Machine-learning estimates, not calculations

tetragonal CaMoO4(101) covered by orthorhombic Na3AgO2(011) was studied in ML-r²SCAN+rVV10, where its work of separation (WoS) equals 0.91 J/m².

cubic Ir(110) covered by orthorhombic Fe3Al2Si4(021) was studied in ML-r²SCAN+rVV10, where its work of separation (WoS) equals 5.06 J/m².

Within ML-r²SCAN+rVV10, hexagonal MoS2(0001) covered by cubic Li(111) (remark: this method failed a lab check: work of separation) is found to have a work of separation (WoS) of 1.23 J/m².

Within ML-r²SCAN+rVV10, Pm-3m ScPd3(111) on C2/c Nb2O5(100) (remark: this method failed a lab check: work of separation) is found to have a work of separation (WoS) of 1.63 J/m².

Within ML-r²SCAN+rVV10, cubic Mo3Ge(100) covered by hexagonal V2GaC(0001) is found to have a work of separation (WoS) of 4.94 J/m².

Within ML-r²SCAN+rVV10, Ni(001) on top of ZnF2(100) (remark: this method has passed no lab check, and failed one on pairs that react) is found to have an interfacial cleavage energy of 1.05 J/m².

tetragonal Mn2Au(001) covered by monoclinic Hf2Te(100) was studied in ML-r²SCAN+rVV10, where its work of separation (WoS) equals 2.18 J/m².

Within ML-r²SCAN+rVV10, cubic PdAs2(110) covered by cubic Mo(110) is found to have a work of separation (WoS) of 3.44 J/m².

cubic Ca3BiN(100) covered by tetragonal WSi2(001) was studied in ML-r²SCAN+rVV10 (remark: this method failed a lab check: work of separation), where its work of separation (WoS) equals 1.88 J/m².

Within ML-r²SCAN+rVV10, cubic HoHg(110) covered by trigonal PtSe2(0001) is found to have a work of separation (WoS) of 1.68 J/m².

Within ML-r²SCAN+rVV10, P63/mmc Lu(0001) on C2/m Nb2Se(001) is found to have a work of separation (WoS) of 2.31 J/m².

Within ML-r²SCAN+rVV10, rhombohedral Ba3Nb2O8(0001) covered by cubic Ir2P(111) (remark: this method failed a lab check: work of separation) is found to have a work of separation (WoS) of 0.44 J/m².

hexagonal Hf5Si3(10-11) covered by monoclinic TaTe2(20-1) was studied in ML-r²SCAN+rVV10, where its work of separation (WoS) equals 1.6 J/m².

Within ML-r²SCAN+rVV10, Ibam V6Si5(110) on Pnma CaTiO3(001) (remark: this method failed a lab check: work of separation) is found to have a work of separation (WoS) of 1.53 J/m².

P4/nmm InBi(001) on Fm-3m ScSe(100) was studied in ML-r²SCAN+rVV10, where its work of separation (WoS) equals 0.52 J/m².

Within ML-r²SCAN+rVV10, tetragonal CoPt(100) covered by hexagonal ScB2(0001) is found to have a work of separation (WoS) of 5.23 J/m².

tetragonal PdS(001) covered by tetragonal TaRu(101) was studied in ML-r²SCAN+rVV10 (remark: this method failed a lab check: work of separation), where its work of separation (WoS) equals 3.37 J/m².

tetragonal TaP(101) covered by orthorhombic Ga(100) was studied in ML-r²SCAN+rVV10, where its work of separation (WoS) equals 2.13 J/m².

orthorhombic YScO3(110) covered by tetragonal W5Si3(101) was studied in ML-r²SCAN+rVV10 (remark: this method failed a lab check: work of separation), where its work of separation (WoS) equals 1.96 J/m².

Within ML-r²SCAN+rVV10, tetragonal TiGa3(001) covered by tetragonal MoO2(101) is found to have a work of separation (WoS) of 2.71 J/m².

orthorhombic InGaN2(100) [wurtzite (11-20)] covered by tetragonal MgGeAs2(100) was studied in ML-r²SCAN+rVV10, where its work of separation (WoS) equals 1.78 J/m².

Within ML-r²SCAN+rVV10, tetragonal In(101) covered by hexagonal Nb2GaC(0001) is found to have a work of separation (WoS) of 3.22 J/m².

Within ML-r²SCAN+rVV10, tetragonal NbP(001) covered by cubic Cr(100) is found to have a work of separation (WoS) of 3.56 J/m².

Within ML-r²SCAN+rVV10, hexagonal La(0001) covered by tetragonal NbIr(110) is found to have a work of separation (WoS) of 3.13 J/m².